Approximate values from a learned model for real and hypothetical materials (not calculations)

- La10AlGa3Ni26 [Pma2]: ML-r²SCAN charge-current spin polarization P_j 6 %
- Co3LuAs2P2 [Pm]: ML-r²SCAN charge-current spin polarization P_j 30 %
- CuSrBaIO6 [R3]: ML-r2SCAN+U charge-current spin polarization P_j -19 %
- Ni16FeCaGe2 [Cm]: ML-r²SCAN charge-current spin polarization P_j 70 %